Estimates, from a fitted model

ML-estimated energy gap [electron volts]:
Tl2Zn3Te4, 1.39
Sc1.8Y0.2P3N7 [#113], 3.79
ZnHg3Se2Cl3.9Br0.1, 2.30
Ca5Bi3O, 0.73
Al0.88B0.12N, 5.83
V1.8TaTe0.2O6, 1.14
Zn0.97Sn0.03S, 3.46
Cu0.08Cs2.92Nb2S11, 1.85
Cs2.99V2Rb0.01AsSe11 [#9], 1.16
CoSe2Br6, 2.29
Ca4Zr3O0.7S9.3, 2.19
KCsPtI6 [#225], 1.27
Mo3Br8, 2.27
Cs2.9BiCu0.1, 0.52
Bi0.74Dy0.26VO4, 2.63
ZnSiAg2Ru2O8, 1.43
Nd6Lu2Sn3Te3S15, 1.26
Ba3Nb2PbW6O27, 3.38
Li0.3Na0.7HoTe2, 1.99
Ag2S4SiMg, 3.27
K2Te0.02MnGe2Se5.98, 1.88
Cu2Ga0.8Ti0.2AlSe4, 1.86
Ba4TiTe3P6, 0.83
Sr7NiTeO7, 2.05